| compound | symmetry | system | functional | remark | result |
|---|---|---|---|---|---|
| amorphous Zr₃₈W₃₆Ti₂₆ alloy (at.%) | - | - | ML-DFT (r2SCAN) | a learned potential made the glass; the modulus is about 15% above a fully relaxed glass's | Young's modulus 94 GPa |
| Li2TlBiS2O2 | Cc | - | ML-DFT (r2SCAN) | - | hole mass 1.20 m_e |
| V2Sn3O8 | P4332 | - | ML-r2SCAN+U | - | bulk modulus 49.0 GPa |
| amorphous La86Hf14 oxide | - | - | ML-r2SCAN with HSE06's shift | a learned potential made the glass; this method failed a lab check | estimated Tauc gap 5.00 eV |
| TmAu (100) [Pm3̄m] on BaMg₂P₂ (101̄1) [P3̄m1] | - | - | ML-r2SCAN+rVV10 with HSE06 band edges | this method failed a lab check; 4f levels left out | electron barrier 0.06 eV |
| Al₇Hf₃Mn₃Si₅ | P6₃/mmc, no. 194 | V_{Mn}[0], manganese chemical potential at its upper limit | ML-DFT (r2SCAN) | - | formation energy 2.14 eV |
| Ti₃Nb/a-ZrO₂ interface, with 4.5 O/nm² at the interface | - | - | ML-DFT (r2SCAN) | a learned potential made the glass; this method failed a lab check | effective work function 3.69 eV |
| F₈Fe₂NaRb | P1, no. 1 | - | ML-hybrid DFT (HSE06) | - | estimated band gap 5.04 eV |